Neural-network predictions for real and hypothetical materials (not calculations):

compound	symmetry	case	theory	result
CuIn2LaNi	P4/nmm	-	ML-DFT-r2SCAN	product of resistivity and electron mean free path along the most favourable axis 11 ×10⁻¹⁶ Ω m²
Al5Ga15SiZn6	P4/mmm	-	ML-DFT-r2SCAN	v_l 4.0 km s⁻¹
Ag3Eu8F	R-3m	-	ML-r2SCAN+rVV10	reflectance at the dip 43 %
Ag2Ba3Rb2S10Sb2	C2/m	at a temperature of 300 K	ML-r2SCAN+rVV10	100 × κ_C/(κ_P + κ_C) 40
Ga3Ni5Si2	Cmcm	-	ML-DFT-r2SCAN	atomisation energy per atom 4.5 eV/atom
Ba2ErRuO6	P21/c	-	ML-DFT-r2SCAN	hole density-of-states effective mass 3.6 m_e
YLa2S4	Cmcm	-	ML-DFT-r2SCAN	density of states at the Fermi energy 0.32 per eV per atom
In2WO6	P321	-	ML-DFT-r2SCAN	polaron binding energy for electrons 166 meV
FeZn2Zr6	P-62m	neutral Zr monovacancy (V_Zr), Zr-rich growth conditions	ML-DFT-r2SCAN	formation energy before geometry optimization 2.7 eV
Ti6AlSb2	P-62m	-	ML-DFT-r2SCAN	product of resistivity and electron mean free path along the most favourable axis 26 ×10⁻¹⁶ Ω m²
CoTiO3	Pnma	-	ML-r2SCAN+U shifted to the HSE06 gap	limiting efficiency of a 0.5-micrometre-thick solar cell based on the direct absorption spectrum 2 %
CORb	I4/mmm	-	ML-r2SCAN shifted to the HSE06 gap	index of refraction at 589 nm for light polarized perpendicular to the c-axis 1.6